| Formula | Functional | Remark | Result |
|---|---|---|---|
| InAs0.75P0.25/AlSb on AlSb(001) | ML-HSE06 + spin-orbit coupling | this method failed a lab check | CBM of AlSb relative to InAs0.75P0.25 1.36 eV |
| InxAl1−xAs (x = 0.4375)/AlAs1−xSbx (x = 0.5625), (110) orientation, at the in-plane lattice constant of GaAs0.3125Sb0.6875 | ML-HSE06 + spin-orbit coupling | this method failed a lab check | CBM of AlAs0.4375Sb0.5625 relative to In0.4375Al0.5625As 0.53 eV |